Bi(0001) on NiGe(210) (MnP structure) / ML-r²SCAN+rVV10 (remark: this method failed a lab check) / work of separation: 0.93 J/m²
interface between Cu₃Au (111) and Mo₂N (100) / ML-r²SCAN+rVV10 (remark: this method failed a lab check) / work of separation: 2.90 J/m²
interface between Ir (001) and ZrSi (111) / ML-r²SCAN+rVV10 (remark: this method failed a lab check) / work of separation: 5.13 J/m²
interface between Rh (111) and Mo₂N (001) / ML-r²SCAN+rVV10 (remark: this method failed a lab check) / work of separation: 4.17 J/m²
interface between Sb (0001) and RuO₂ (101) / ML-r²SCAN+rVV10 (remark: this method failed a lab check) / work of separation: 0.79 J/m²
interface between Pb (111) and HfSiO₄ (101) / ML-r²SCAN+rVV10 (remark: this method failed a lab check) / work of separation: 0.67 J/m²
interface between Cu₃Au (111) and brookite-structured TiO₂ (110) / ML-r²SCAN+rVV10 (remark: this method failed a lab check) / work of separation: 0.78 J/m²
interface between Sb (0001) and Ti-ended Ti₃AlC₂ (0001) / ML-r²SCAN+rVV10 (remark: this method failed a lab check) / work of separation: 2.13 J/m²
interface between Ni (001) and Nb₂C (0001) / ML-r²SCAN+rVV10 (remark: this method failed a lab check) / work of separation: 5.46 J/m²
interface between Cu (001) and YF₃ (010) / ML-r²SCAN+rVV10 (remark: this method failed a lab check) / work of separation: 0.42 J/m²
K(110) on SiO2(111) (α-cristobalite structure) / ML-r²SCAN+rVV10 (remark: this method failed a lab check) / work of separation: 0.94 J/m²
Na(110) on Ti5Si3(10−10) (Mn5Si3 structure) / ML-r²SCAN+rVV10 (remark: this method failed a lab check) / work of separation: 1.22 J/m²